Predictions of a model fitted to DFT for known or invented materials

Crystal; Theory; Specific interfacial energy [J/m²]
CoZn13 on 4H-SiC(000-1); ML-r²SCAN; 1.66
3C-SiC (001) contacted by Ru2B3; ML-r²SCAN; 1.59